Neural-network predictions for materials that may not exist.

ML-DFT (PBEsol) run on ZrTa2C3 (Immm), (015) surface finished: work function Φ = 3.43 eV
ML-r²SCAN+rVV10 with HSE06 band edges run on TbHg(100)/MgGeAs2(110) (remark: this method failed a lab check; 4f levels left out) finished: Ec − EF at the interface = 0.52 eV